Machine-learning estimates for materials that may not exist (not calculations):

With ML-r²SCAN, we obtain for amorphous In2O3-BaO (36.1 mol% BaO, balance In2O3) (remark: a learned potential made the glass) a static dielectric constant of 15. Calculations on amorphous Se45Te33As12Sb10 with ML-r²SCAN (remark: a learned potential made the glass) yield a static dielectric constant of 24. Calculations on amorphous Ga0.25Ge0.5P0.25 with ML-r²SCAN (remark: a learned potential made the glass) yield a static dielectric constant of 19. With ML-r²SCAN, we obtain for amorphous SiO2-Al2O3-GeO2 (19.8 mol% Al2O3 and 15.6 mol% GeO2, balance SiO2) (remark: a learned potential made the glass) a static dielectric constant of 5.1. With ML-r²SCAN, we obtain for amorphous Si0.82La0.18O0.9N0.68 (remark: a learned potential made the glass) a static dielectric constant of 10. Calculations on amorphous Ge25Se64Te11 with ML-r²SCAN (remark: a learned potential made the glass) yield a static dielectric constant of 9. Calculations on amorphous Se19Ge15Sn30Te36 with ML-r²SCAN (remark: a learned potential made the glass) yield a static dielectric constant of 38. Calculations on amorphous Cu62As38 with ML-r²SCAN (remark: a learned potential made the glass) yield a static dielectric constant of 17. Calculations on amorphous SiO2-ZrO2-CaO (24 mol% ZrO2 and 4 mol% CaO, balance SiO2) with ML-r²SCAN (remark: a learned potential made the glass) yield a static dielectric constant of 6.5. With ML-r²SCAN, we obtain for amorphous La57Si22Ti21 oxide (remark: a learned potential made the glass) a static dielectric constant of 20. With ML-r²SCAN, we obtain for amorphous Zn59Zr41 oxide (remark: a learned potential made the glass) a static dielectric constant of 19. Calculations on amorphous Nb2O5/B2O3-doped Al2O3 (11 mol% Nb2O5 and 10 mol% B2O3) with ML-r²SCAN (remark: a learned potential made the glass) yield a static dielectric constant of 9. With ML-r²SCAN, we obtain for amorphous B44C42N14 (density 1.558 g/cm³) (remark: a learned potential made the glass) a static dielectric constant of 8. With ML-r²SCAN, we obtain for amorphous La49Zr32Al19 oxide (remark: a learned potential made the glass) a static dielectric constant of 22. With ML-r²SCAN, we obtain for amorphous TeO2-SrO (33 mol% SrO, balance TeO2) (remark: a learned potential made the glass) a static dielectric constant of 15. With ML-r²SCAN, we obtain for amorphous SiO2-TiO2-P2O5 (35 mol% TiO2 and 13 mol% P2O5, balance SiO2) (remark: a learned potential made the glass) a static dielectric constant of 6.9. Calculations on amorphous Al52H29N19 (density 2.330 g/cm³) with ML-r²SCAN (remark: a learned potential made the glass) yield a static dielectric constant of 11. With ML-r²SCAN, we obtain for amorphous SiO2-B2O3-Al2O3 (20.6 mol% B2O3 and 8.4 mol% Al2O3, balance SiO2) (remark: a learned potential made the glass) a static dielectric constant of 3.9. Calculations on amorphous Si82Ti15W3 oxide with ML-r²SCAN (remark: a learned potential made the glass) yield a static dielectric constant of 4.8. Calculations on amorphous Na2O-doped B2O3 (22 mol% Na2O) with ML-r²SCAN (remark: a learned potential made the glass) yield a static dielectric constant of 4.9. Calculations on amorphous ZrO2-La2O3-HfO2 (29.4 mol% HfO2 and 17.6 mol% La2O3, balance ZrO2) with ML-r²SCAN (remark: a learned potential made the glass) yield a static dielectric constant of 23. Calculations on amorphous La2O3-MgO-HfO2 (32.3 mol% MgO and 6.5 mol% HfO2, balance La2O3) with ML-r²SCAN (remark: a learned potential made the glass) yield a static dielectric constant of 25. With ML-r²SCAN, we obtain for amorphous Te87Se9Sb4 (remark: a learned potential made the glass) a static dielectric constant of 39. Calculations on amorphous Te65Ge18P17 with ML-r²SCAN (remark: a learned potential made the glass) yield a static dielectric constant of 28. With ML-r²SCAN, we obtain for amorphous SiO2-GeO2-B2O3 (46.6 mol% GeO2 and 5.8 mol% B2O3, balance SiO2) (remark: a learned potential made the glass) a static dielectric constant of 4.5. With ML-r²SCAN, we obtain for amorphous La66Mo34 oxide (remark: a learned potential made the glass) a static dielectric constant of 20. Calculations on amorphous H37Si25P24Ta14 (density 2.484 g/cm³) with ML-r²SCAN (remark: a learned potential made the glass) yield a static dielectric constant of 16. With ML-r²SCAN, we obtain for amorphous Ti65Fe35 oxide (remark: a learned potential made the glass) a static dielectric constant of 26. With ML-r²SCAN, we obtain for amorphous TeO2-Bi2O3-SiO2-GeO2 (12 mol% SiO2, 9.3 mol% Bi2O3 and 7.7 mol% GeO2, balance TeO2) (remark: a learned potential made the glass) a static dielectric constant of 19. With ML-r²SCAN, we obtain for amorphous Se63Ag32Te5 (remark: a learned potential made the glass) a static dielectric constant of 23. Calculations on amorphous Ta2O5-Ga2O3 (33 mol% Ga2O3, balance Ta2O5) with ML-r²SCAN (remark: a learned potential made the glass) yield a static dielectric constant of 15. With ML-r²SCAN, we obtain for amorphous Se43Ge30As27 (remark: a learned potential made the glass) a static dielectric constant of 13.